Mo with Pd in solid solution (600 K) / ML-DFT-r2SCAN / Gibbs free energy of grain boundary segregation -1.17 eV
Ag with Ga in solid solution (900 K) / ML-DFT-r2SCAN / Gibbs free energy of grain boundary segregation -0.20 eV